amorphous silicon tungsten oxide (W/(Si+W) = 0.45) by ML-r2SCAN with HSE06's shift (remark: a learned potential made the glass; this method failed a lab check) → predicted Tauc gap 4.35 eV
amorphous strontium boron aluminum phosphorus oxide (B/(Sr+B+Al+P) = 0.22, Al/(Sr+B+Al+P) = 0.16, P/(Sr+B+Al+P) = 0.14) by ML-r2SCAN with HSE06's shift (remark: a learned potential made the glass; this method failed a lab check) → predicted Tauc gap 5.90 eV
amorphous YAlON (24.5 at.% Y, 20.9 at.% Al, 27.3 at.% O and 27.3 at.% N) by ML-r2SCAN with HSE06's shift (remark: a learned potential made the glass; this method failed a lab check) → predicted Tauc gap 3.58 eV
amorphous aluminum tantalum hafnium oxide (Ta/(Al+Ta+Hf) = 0.31, Hf/(Al+Ta+Hf) = 0.24) by ML-r2SCAN with HSE06's shift (remark: a learned potential made the glass; this method failed a lab check) → predicted Tauc gap 4.97 eV
amorphous Fe56Si44 oxide by ML-r2SCAN with HSE06's shift (remark: a learned potential made the glass; this method failed a lab check) → predicted Tauc gap 4.37 eV
amorphous As-Te-Ge (31 at.% Te and 10 at.% Ge, balance As) by ML-r2SCAN with HSE06's shift (remark: a learned potential made the glass; this method failed a lab check) → predicted Tauc gap 0.69 eV
amorphous scandium tantalum aluminum oxide (Ta/(Sc+Ta+Al) = 0.28, Al/(Sc+Ta+Al) = 0.09) by ML-r2SCAN with HSE06's shift (remark: a learned potential made the glass; this method failed a lab check) → predicted Tauc gap 5.06 eV
amorphous Y46Si43Cu11 oxide by ML-r2SCAN with HSE06's shift (remark: a learned potential made the glass; this method failed a lab check) → predicted Tauc gap 5.04 eV
amorphous Ni96La4 oxide by ML-r2SCAN with HSE06's shift (remark: a learned potential made the glass; this method failed a lab check) → predicted Tauc gap 3.86 eV
amorphous Ge-S-Te (41 at.% S and 18 at.% Te, balance Ge) by ML-r2SCAN with HSE06's shift (remark: a learned potential made the glass; this method failed a lab check) → predicted Tauc gap 0.98 eV
amorphous Ni87La13 oxide by ML-r2SCAN with HSE06's shift (remark: a learned potential made the glass; this method failed a lab check) → predicted Tauc gap 3.91 eV
amorphous Si62Nb38 oxynitride with 20% N by ML-r2SCAN with HSE06's shift (remark: a learned potential made the glass; this method failed a lab check) → predicted Tauc gap 3.73 eV
amorphous Si92Co8 oxynitride with 51% N by ML-r2SCAN with HSE06's shift (remark: a learned potential made the glass; this method failed a lab check) → predicted Tauc gap 4.16 eV
amorphous Ti84W9Zr7 oxide by ML-r2SCAN with HSE06's shift (remark: a learned potential made the glass; this method failed a lab check) → predicted Tauc gap 3.97 eV
amorphous Ge-S-Te (44 at.% S and 10 at.% Te, balance Ge) by ML-r2SCAN with HSE06's shift (remark: a learned potential made the glass; this method failed a lab check) → predicted Tauc gap 0.94 eV
amorphous Hf58Zr34La8 oxide by ML-r2SCAN with HSE06's shift (remark: a learned potential made the glass; this method failed a lab check) → predicted Tauc gap 5.28 eV
amorphous indium tantalum calcium oxide (Ta/(In+Ta+Ca) = 0.41, Ca/(In+Ta+Ca) = 0.09) by ML-r2SCAN with HSE06's shift (remark: a learned potential made the glass; this method failed a lab check) → predicted Tauc gap 4.04 eV
amorphous titanium tantalum lutetium oxide (Ta/(Ti+Ta+Lu) = 0.32, Lu/(Ti+Ta+Lu) = 0.07) by ML-r2SCAN with HSE06's shift (remark: a learned potential made the glass; this method failed a lab check) → predicted Tauc gap 4.19 eV
amorphous GaS3 by ML-r2SCAN with HSE06's shift (remark: a learned potential made the glass; this method failed a lab check) → predicted Tauc gap 2.12 eV
amorphous HfSiSrON (21.9 at.% Hf, 14.2 at.% Si, 4.5 at.% Sr, 25 at.% O and 34.5 at.% N) by ML-r2SCAN with HSE06's shift (remark: a learned potential made the glass; this method failed a lab check) → predicted Tauc gap 3.55 eV
amorphous Te-Sn (6 at.% Sn, balance Te) by ML-r2SCAN with HSE06's shift (remark: a learned potential made the glass; this method failed a lab check) → predicted Tauc gap 0.35 eV
amorphous K72Pb28 oxide by ML-r2SCAN with HSE06's shift (remark: a learned potential made the glass; this method failed a lab check) → predicted Tauc gap 2.73 eV
amorphous silicon lanthanum potassium germanium oxide (La/(Si+La+K+Ge) = 0.18, K/(Si+La+K+Ge) = 0.07, Ge/(Si+La+K+Ge) = 0.05) by ML-r2SCAN with HSE06's shift (remark: a learned potential made the glass; this method failed a lab check) → predicted Tauc gap 6.46 eV
amorphous silicon boron zirconium oxide (B/(Si+B+Zr) = 0.26, Zr/(Si+B+Zr) = 0.14) by ML-r2SCAN with HSE06's shift (remark: a learned potential made the glass; this method failed a lab check) → predicted Tauc gap 6.15 eV